# Estimates from a network trained on simulations (not simulated directly)

Li2Cr4GaBO16 (P-1), (11-1) surface, from the bulk band edges by ML-HSE06 => valence band maximum below the vacuum level 9.39 eV
β-Ga2O3/β-(AlxGa1−x)2O3 (x = 0.75) heterostructure, (−201) orientation, at the in-plane lattice constant of β-Lu2O3 by an ML model of a dielectric-dependent hybrid + spin-orbit coupling (remark: this method failed a lab check) => conduction band offset Ec(β-Al1.5Ga0.5O3) − Ec(β-Ga2O3) 1.33 eV
AlN(11-20) on a ZnGa2O4(111) substrate by ML-r2SCAN+rVV10 (remark: this method failed a lab check) => interface separation energy 2.38 J/m²
β-In0.25Ga1.75O3/β-Al1.25Ga0.75O3 on β-Ga2O3(001) by an ML model of a dielectric-dependent hybrid + spin-orbit coupling (remark: this method failed a lab check) => conduction band offset Ec(β-Al1.25Ga0.75O3) − Ec(β-In0.25Ga1.75O3) 1.25 eV